ML estimates for materials that may not exist:

Crystal; Space group; Functional; E_coh [eV/atom]
tetragonal Mo5WO4Te2; P4/mmm; ML-r2SCAN meta-GGA; 5.42